Properties predicted by machine learning for real and hypothetical materials (not calculations):

orthorhombic RuAs₂(010) covered by cubic Ag₂O(100) | ML-r2SCAN+rVV10 (remark: this method failed a lab check) | separation work: 1.73 J/m^2
cubic Ge(100) covered by tetragonal CaO₂(001) | ML-r2SCAN+rVV10 (remark: this method failed a lab check) | separation work: 2.21 J/m^2
B1 NdSb(100) covered by tetragonal Bi₂O₂Te(112) | ML-r2SCAN+rVV10 (remark: this method failed a lab check) | separation work: 0.88 J/m^2
4H SiC(112̄0) covered by hexagonal YSi₂(112̄0) | ML-r2SCAN+rVV10 (remark: this method failed a lab check) | separation work: 2.14 J/m^2
Fm-3m PbSe(100) on F-43m SiC(100) | ML-r2SCAN+rVV10 (remark: this method failed a lab check) | separation work: 2.62 J/m^2
tetragonal MoO₂(100) covered by inverse perovskite K₃AuO(110) | ML-r2SCAN+rVV10 (remark: this method failed a lab check) | separation work: 0.75 J/m^2
rhombohedral B(011̄2) covered by tetragonal BaSrTi₂O₆(100) [perovskite (110)] | ML-r2SCAN+rVV10 (remark: this method failed a lab check) | separation work: 2.32 J/m^2
I41/amd BaCu2O2(001) on F-43m GaAs(100) | ML-r2SCAN+rVV10 (remark: this method failed a lab check) | separation work: 1.60 J/m^2
chalcopyrite AgAlTe₂(103) covered by tetragonal TaP(001) | ML-r2SCAN+rVV10 (remark: this method failed a lab check) | separation work: 2.53 J/m^2
P-3m1 Ti2O(0001) on R-3m GeSb2Te4(0001) | ML-r2SCAN+rVV10 (remark: this method failed a lab check) | separation work: 2.27 J/m^2
orthorhombic Bi₂GeO₅(110) covered by chalcopyrite CuAlTe₂(001), coincidence cell 2 | ML-r2SCAN+rVV10 (remark: this method failed a lab check) | separation work: 0.52 J/m^2
Pnma ThSe2(100) on Pn-3m Cu2O(110) | ML-r2SCAN+rVV10 (remark: this method failed a lab check) | separation work: 0.97 J/m^2